ML estimates (not calculations)

- (101)-oriented BaZnFeF₇ surface [P2/c], from the bulk band edges: ML-HSE ionization potential (IP) 9.3 eV
- La2SnTeS3 [P-1], (101) surface, from the bulk band edges: ML-HSE ionization potential (IP) 5.1 eV
- LuCrO4 [I41/a], (001) surface, from the bulk band edges: ML-r2SCAN+U ionization potential (IP) 6.1 eV
- GeSi5As4 [C2/m], (31-1) surface, from the bulk band edges: ML-HSE ionization potential (IP) 5.3 eV
- (310)-oriented CsGeBi surface [C222₁], from the bulk band edges: ML-HSE ionization potential (IP) 3.4 eV
- (001)-oriented GaO₂ surface [Pnnm], from the bulk band edges: ML-r²SCAN ionization potential (IP) 7.0 eV
- (112)-oriented As₂Sn₃ surface [P-4c2], from the bulk band edges: ML-HSE ionization potential (IP) 4.7 eV
- (001)-oriented LiSiC₃ surface [Pnma], from the bulk band edges: ML-HSE ionization potential (IP) 4.5 eV
- (112)-oriented Ba₃AlO₄F surface [I4/mcm], from the bulk band edges: ML-HSE ionization potential (IP) 3.5 eV
- (210)-oriented CaIn₂As₂ surface [P2/m], from the bulk band edges: ML-r2SCAN+rVV10 ionization potential (IP) 3.7 eV
- (11-26)-oriented GaSiTe surface [R-3m], from the bulk band edges: ML-HSE ionization potential (IP) 4.9 eV
- Sr8PtSi2O14 [C2], (100) surface, from the bulk band edges: ML-r²SCAN ionization potential (IP) 4.2 eV
- (110)-oriented Mg₄As₆N₁₂S surface [I-43m], from the bulk band edges: ML-HSE ionization potential (IP) 7.4 eV
- (102)-oriented TlCuIn₂S₄ surface [I-42m], from the bulk band edges: ML-r²SCAN ionization potential (IP) 5.1 eV
- (10-2)-oriented C₈H₈Fe₂N₈ surface [P2₁/c], from the bulk band edges: ML-HSE ionization potential (IP) 6.5 eV
- (10-10)-oriented barium titanate surface [P6₃/mmc], from the bulk band edges: ML-r²SCAN ionization potential (IP) 4.2 eV